According to ML-r2SCAN+rVV10, a LaCu2 (10-11) (P6/mmm)/SiO2 (10-10) (P3221) junction, coincidence cell 3 (remark: this method failed a lab check) has a work of separation of 2.9 J/m².
At the ML-r2SCAN+rVV10 level, a Sn (101) (I41/amd)/MoO2 (101) (P42/mnm) junction (remark: this method failed a lab check) shows a work of separation of 1.2 J/m².